According to ML-r²SCAN, the TiIr₃/AlN(0001) contact has an interface energy per unit area of 2.18 J m⁻². At the ML-r²SCAN level, amorphous Hf42Zr31La27 oxide (remark: a learned potential made the glass) shows a static dielectric constant ε0 of 22.3. At the ML-r2SCAN+rVV10 level, monoclinic Bi₂₄Sb₇Te₄₈W (Cm, #8) shows a hole effective mass mp* of 2.72 m_e. At the ML-r2SCAN on a learned potential's paths level, migration of the oxygen vacancy in tetragonal As₂Ba₄O (I4/mmm, #139) (ion charge: -2, path: the easiest) shows a migration energy ΔEm of 1.53 eV. According to ML-r²SCAN, the (0001) surface plane of rhombohedral magnesium rhodium hydride (Mg₃Rh₂H₁₂) (R3m, #160) has a r2SCAN-calculated hydrogen adsorption energy ΔE_H of 0.72 eV. According to ML-r²SCAN, trigonal CaO₆SiTe (P-31c, #163) has a shear modulus of 72 GPa. According to ML-r2SCAN+rVV10, monoclinic rubidium thallium uranium selenide (Rb₂Tl₂USe₄) (C2/m, #12) has a hole effective mass mp* of 3.9 m_e. According to ML-r2SCAN with HSE06 band edges, sulfur replacing fluorine (S_F) in orthorhombic barium zinc fluoride (Cmc2₁, #36) (remark: further charges may be stable) has a (0/−1) level relative to the valence band maximum of 2.93 eV. According to ML-r²SCAN, CaSn3 on InGaAs2(110) has an interface energy per unit area of 0.02 J m⁻². According to ML-RPBE, the (001) surface plane of monoclinic CCoSi₂VY₂ (Cm, #8) has a RPBE adsorption energy of H of -0.48 eV. According to ML-r²SCAN, orthorhombic magnesium gallium tin nitride (MgGa₂SnN₄) (Ibam, #72) has a shear modulus of 89 GPa. According to ML-HSE06, 85.1SiO₂-14.9Sc₂O₃ glass (mol%) (remark: a learned potential made the glass) has an estimated energy gap including band tails of 5.68 eV.